Surrogate-model predictions

orthorhombic hafnium oxide (HfO<sub>2</sub>) (Pca2<sub>1</sub>, orthorhombic), N substitutional on O adjacent to a vanadium interstitial defect by ML-predicted HSE06 => pair binding energy for neutral defects (isolated defects minus complex) 3 eV
cubic copper oxide (Cu<sub>2</sub>O) (Pn-3m, cubic), Cl substitutional on O adjacent to a K interstitial defect by estimated HSE06 => pair binding energy for Cl<sub>O</sub>[+1] + K<sub>i</sub>[+1] → (Cl<sub>O</sub>-K<sub>i</sub>)[+2] (isolated defects minus complex) -0.39 eV
BN (F-43m), Li on B's site next to Si on B's site by surrogate HSE06 => pair binding energy for Li<sub>B</sub>[-1] + Si<sub>B</sub>[+1] → (Li<sub>B</sub>-Si<sub>B</sub>)[0] (isolated defects minus complex) 1.06 eV
zinc-blende GaP (F-43m), Te on P's site next to interstitial vanadium (V, which isn't a vacancy) by ML-predicted HSE06 => pair binding energy for Te<sub>P</sub>[+1] + vanadium<sub>i</sub>[+1] → (Te<sub>P</sub>-vanadium<sub>i</sub>)[+2] (isolated defects minus complex) -0.23 eV
wurtzite AlN (P63mc), Ca on Al's site next to Mn on Al's site by ML-HSE06 => pair binding energy for Ca<sub>Al</sub>[0] + Mn<sub>Al</sub>[+1] → (Ca<sub>Al</sub>-Mn<sub>Al</sub>)[+1] (isolated defects minus complex) 0.98 eV
beta-Ga<sub>2</sub>O<sub>3</sub> (C2/m, monoclinic), Ca substitutional on Ga adjacent to a F interstitial defect by ML-HSE06 => pair binding energy for Ca<sub>Ga</sub>[-1] + F<sub>i</sub>[-1] → (Ca<sub>Ga</sub>-F<sub>i</sub>)[-2] (isolated defects minus complex) 0.27 eV
ceria (CeO<sub>2</sub>), Ca substitutional on Ce adjacent to a N substitutional on O by surrogate HSE06 => pair binding energy for Ca<sub>Ce</sub>[-2] + N<sub>O</sub>[+2] → (Ca<sub>Ce</sub>-N<sub>O</sub>)[0] (isolated defects minus complex) 1.11 eV
wurtzite GaN (P6<sub>3</sub>mc, hexagonal), Br substitutional on N adjacent to a Se substitutional on N by estimated HSE06 => pair binding energy for Br<sub>N</sub>[0] + Se<sub>N</sub>[+1] → (Br<sub>N</sub>-Se<sub>N</sub>)[+1] (isolated defects minus complex) 0.03 eV
quartz (SiO<sub>2</sub>) (P3<sub>2</sub>21, trigonal), C interstitial defect adjacent to a Na interstitial defect by estimated HSE06 => pair binding energy for C<sub>i</sub>[-1] + Na<sub>i</sub>[+1] → (C<sub>i</sub>-Na<sub>i</sub>)[0] (isolated defects minus complex) 1.98 eV
2H-MoS<sub>2</sub>, Br substitutional on S adjacent to a Cl substitutional on S by ML-estimated HSE06 => pair binding energy for Br<sub>S</sub>[+1] + Cl<sub>S</sub>[0] → (Br<sub>S</sub>-Cl<sub>S</sub>)[+1] (isolated defects minus complex) 0.03 eV
zinc-blende InP (F-43m), Ca on In's site next to Se on P's site by ML-estimated HSE06 => pair binding energy for Ca<sub>In</sub>[-1] + Se<sub>P</sub>[+1] → (Ca<sub>In</sub>-Se<sub>P</sub>)[0] (isolated defects minus complex) 0.55 eV
Si2N2O (Cmc21), Se on N's site next to interstitial Cr by surrogate HSE06 => pair binding energy for Se<sub>N</sub>[+1] + Cr<sub>i</sub>[+1] → (Se<sub>N</sub>-Cr<sub>i</sub>)[+2] (isolated defects minus complex) -0.82 eV
wurtzite ZnO, N substitutional on O adjacent to a Cu interstitial defect by surrogate HSE06 => pair binding energy for N<sub>O</sub>[0] + Cu<sub>i</sub>[+2] → (N<sub>O</sub>-Cu<sub>i</sub>)[+2] (isolated defects minus complex) 0.42 eV
zinc-blende SiGe (F-43m), As on Si's site next to O on Ge's site, an ordered alloy by ML-estimated HSE06 => pair binding energy for As<sub>Si</sub>[+1] + O<sub>Ge</sub>[-1] → (As<sub>Si</sub>-O<sub>Ge</sub>)[0] (isolated defects minus complex) 1.4 eV
rhombohedral LaAlO<sub>3</sub>, Ba substitutional on La adjacent to a Ti substitutional on La by ML-predicted HSE06 => pair binding energy for neutral defects (isolated defects minus complex) 3.2 eV
rutile TiO<sub>2</sub> (P4<sub>2</sub>/mnm, tetragonal), C substitutional on Ti adjacent to a Se substitutional on O by ML-predicted HSE06 => pair binding energy for neutral defects (isolated defects minus complex) 1.15 eV
zinc-blende GaAs (F-43m), Se on As's site next to Zr on Ga's site by ML-estimated HSE06 => pair binding energy for Se<sub>As</sub>[+1] + Zr<sub>Ga</sub>[+1] → (Se<sub>As</sub>-Zr<sub>Ga</sub>)[+2] (isolated defects minus complex) -0.33 eV
periclase (MgO), Cl substitutional on O adjacent to a F substitutional on O by estimated HSE06 => pair binding energy for neutral defects (isolated defects minus complex) 0.47 eV
zinc-blende GaSb (F-43m), Se on Sb's site next to a vacancy of Ga by ML-estimated HSE06 => pair binding energy for Se<sub>Sb</sub>[+1] + V<sub>Ga</sub>[-2] → (Se<sub>Sb</sub>-V<sub>Ga</sub>)[-1] (isolated defects minus complex) 0.94 eV
monoclinic ZrO<sub>2</sub>, Cl substitutional on O adjacent to a S substitutional on O by ML-HSE06 => pair binding energy for Cl<sub>O</sub>[+1] + S<sub>O</sub>[+6] → (Cl<sub>O</sub>-S<sub>O</sub>)[+7] (isolated defects minus complex) -0.27 eV
cubic diamond (C), substitutional P adjacent to a Cr interstitial defect by ML-HSE06 => pair binding energy for Fermi energy at the conduction band edge (isolated defects minus complex) 2.84 eV
HfSiO4 (I41/amd), Ga on Hf's site next to Zr on Si's site by surrogate HSE06 => pair binding energy for neutral defects (isolated defects minus complex) 0.69 eV
4H-SiC, In substitutional on Si adjacent to a H interstitial defect by surrogate HSE06 => pair binding energy for neutral defects (isolated defects minus complex) 3.17 eV
monoclinic hafnium zirconium oxide (HfZrO<sub>4</sub>) (Pc, monoclinic), Al substitutional on Hf adjacent to a Sr substitutional on Hf, compositionally ordered alloy by surrogate HSE06 => pair binding energy for Al<sub>Hf</sub>[0] + Sr<sub>Hf</sub>[0] → (Al<sub>Hf</sub>-Sr<sub>Hf</sub>)[0] (isolated defects minus complex) 1.42 eV
theta-Al<sub>2</sub>O<sub>3</sub>, Lu substitutional on Al adjacent to a Nb substitutional on Al by ML-HSE06 => pair binding energy for Lu<sub>Al</sub>[0] + Nb<sub>Al</sub>[+1] → (Lu<sub>Al</sub>-Nb<sub>Al</sub>)[+1] (isolated defects minus complex) 0.14 eV
zinc-blende ZnTe, Al substitutional on Zn adjacent to a Ta substitutional on Zn by ML-HSE06 => pair binding energy for Fermi energy at the valence band edge (isolated defects minus complex) -0.18 eV
beta-Si<sub>3</sub>N<sub>4</sub>, O interstitial defect adjacent to a Si self-interstitial by ML-HSE06 => pair binding energy for O<sub>i</sub>[-2] + Si<sub>i</sub>[+2] → (O<sub>i</sub>-Si<sub>i</sub>)[0] (isolated defects minus complex) 4.21 eV
alpha-SnO (P4/nmm, tetragonal), Nb substitutional on Sn adjacent to a Si substitutional on Sn by surrogate HSE06 => pair binding energy for neutral defects (isolated defects minus complex) 0.06 eV
cubic Y<sub>2</sub>O<sub>3</sub>, Cu substitutional on Y adjacent to a Li interstitial defect by ML-predicted HSE06 => pair binding energy for Cu<sub>Y</sub>[-2] + Li<sub>i</sub>[+1] → (Cu<sub>Y</sub>-Li<sub>i</sub>)[-1] (isolated defects minus complex) 1.45 eV
cubic In<sub>2</sub>O<sub>3</sub>, Ga substitutional on In adjacent to a Sr substitutional on In by ML-predicted HSE06 => pair binding energy for Ga<sub>In</sub>[0] + Sr<sub>In</sub>[-1] → (Ga<sub>In</sub>-Sr<sub>In</sub>)[-1] (isolated defects minus complex) 0.18 eV
Si-I, substitutional Bi adjacent to a Cu interstitial defect by ML-predicted HSE06 => pair binding energy for Bi<sub>Si</sub>[+1] + Cu<sub>i</sub>[+1] → (Bi<sub>Si</sub>-Cu<sub>i</sub>)[+2] (isolated defects minus complex) -0.39 eV
hexagonal La<sub>2</sub>O<sub>3</sub>, Be substitutional on La adjacent to a Ge substitutional on La by surrogate HSE06 => pair binding energy for Be<sub>La</sub>[+2] + Ge<sub>La</sub>[+1] → (Be<sub>La</sub>-Ge<sub>La</sub>)[+3] (isolated defects minus complex) 0.59 eV